A machine-learned model estimated all of the following values to approximate the stated functional; they are not calculations or measurements. Some random noise has been added.

For the Al(111)/TaB(111) junction incorporating 6.1 atoms/nm² of Si (remark: not checked against measurements), ML-r²SCAN gives the relaxed interfacial work of separation as 1.3 J/m^2.
The ML-r²SCAN functional places the interfacial work of separation for W(110) deposited over Cl at an areal density of 13.1 nm^-2 on LaScO3(100) (remark: not checked against measurements) at about 0.7 J/m^2.
ML-r²SCAN+rVV10 relaxed work of separation (impurity left on the energetically preferred surface) for an overlayer of Sn(100) on β-gallia-structured Al2O3(100) with 4.1 F atoms per square nanometre at the buried interface (remark: this method failed a lab check: a work of adhesion's change between two substrates): 0.62 J/m^2.
Using ML-r²SCAN, we find that the separation energy per unit area (after relaxation, impurity kept on the side that minimizes the energy) for the Sn(100)/Pd2Si(11-21) junction incorporating F at 0.83 monolayer coverage (remark: not checked against measurements) is about 1.0 J/m^2.
When IrO2(100) coated with CuPd(110), with Zr at 0.46 monolayer coverage at the boundary (remark: not checked against measurements) is treated with ML-r²SCAN, the impurity-modified work of separation is 1.6 J/m^2.
Result for the Au(111)/IrO2(110) stack with Cl at an areal density of 2.5 nm^-2 between the layers (remark: this method has passed no lab check, and failed one on pairs that react), ML-r²SCAN+rVV10 level, relaxed interfacial work of separation: 1.1 J/m^2.
The table lists the ML-r²SCAN+rVV10 relaxed separation work for the Sn(100)/Nb2O5(111) boundary decorated with F at a coverage of 1/2 ML (remark: this method failed a lab check: a work of adhesion's change between two substrates) as 0.91 J/m^2.
